Within ML-DFT (r2SCAN), the (131) orthorhombic Sn3HgIrPb3 surface (Cmcm) is found to have a vacuum work function of 4.07 eV.
Within ML-r2SCAN+D3, amorphous Sb63Se28Ga9 (remark: a learned potential made the glass) is found to have a ΔEf of -0.13 eV per atom.
Within ML-r2SCAN+rVV10, CoAl(110) on Al-ended V2AlC(0001) (211 MAX structure) (remark: this method failed a lab check) is found to have an interface separation energy of 3.68 J/m2.
orthorhombic YNbCr9Si8 (Fmmm) was studied in ML-vdW-DF-cx, where its predicted bandgap energy equals 0.00 eV.
Within ML-r2SCAN+rVV10, Pm-3m CsPbF3(110) on F-43m GaAs(110) (remark: this method failed a lab check) is found to have a work of separation per unit area of 0.56 J/m2.
amorphous Ge38Te47Se15 was studied in an ML model of a learned potential, where its specific mass equals 5.08 g/cm^3.
the (010) monoclinic LiInI4 surface (P2/c) was studied in ML-DFT (r2SCAN), where its E_vac − E_VBM equals 6.73 eV.
tetragonal CsAg2SbO4 (I-42m) was studied in ML-hybrid DFT (HSE06), where its predicted bandgap energy equals 1.65 eV.
Na4CO3 (Cc) was studied in ML-DFT (r2SCAN), where its hole mass equals 11.6 m_0.
An isolated Ti solute atom in body-centered cubic Mo was studied in ML-DFT (r2SCAN), where its ΔH_sol (elemental solute reference) equals -0.98 eV.
Within ML-r2SCAN+rVV10, P4/mbm V3B2(100) on P42/mnm SnO2(100) (remark: this method failed a lab check) is found to have a work of separation per unit area of 4.32 J/m2.
Sr(001) on Al-ended Ti3AlC2(0001) (312 MAX structure) was studied in ML-r2SCAN+rVV10 (remark: this method failed a lab check), where its interface separation energy equals 1.32 J/m2.